At the ML-r2SCAN level, Hf₄Ru₃In (P4/mmm) shows a predicted E_gap of 0.00 eV. According to ML-r2SCAN, Th3Sc8Ni5Bi8 (Imm2) has a predicted E_gap of 0.00 eV. According to ML-r2SCAN+rVV10, ScSi2Au (Pmmn) has a predicted E_gap of 0.00 eV. According to ML-r2SCAN+rVV10, C₆H₁₆Br₂N₁₂O (Cmc2₁) has a predicted E_gap of 4.43 eV.